## orthorhombic potassium gadolinium nickel oxide KGdNiO3 (Cmcm, orthorhombic)
ML-r2SCAN+U results
enthalpy of formation: -2.3 eV/atom

## orthorhombic aluminum bromide AlBr2 (Pnna, orthorhombic), (210) face, from the bulk band edges
ML-hybrid DFT (HSE06) results
E_vac − E_VBM: 6.8 eV